Surrogate-model predictions for known or invented materials

We ran ML-r²SCAN on Ba₂HgAuO₄ [#8] and found that its Young's modulus is 56 GPa.
When HfTiZn₆ [#187] is calculated with ML-r²SCAN, the Young's modulus is 100 GPa.
When Sn₂MnO₄ [#135] is calculated with ML-r2SCAN+U, the Young's modulus is 71 GPa.
We ran ML-GGA-PBEsol on Mg₂Ti₅N₄ [#164] and found that its Young's modulus is 212 GPa.
When KLiSnF₆ [#4] is calculated with ML-r2SCAN+U+rVV10, the Young's modulus is 40.5 GPa.
We ran ML-r²SCAN on LiHfCl₅ [#88] and found that its Young's modulus is 22.6 GPa.
We ran ML-r2SCAN+U on TiCO4 [Cmmm] and found that its Young's modulus is 202 GPa.
When Hf₃NbAl₃In [#146] is calculated with ML-r²SCAN, the Young's modulus is 174 GPa.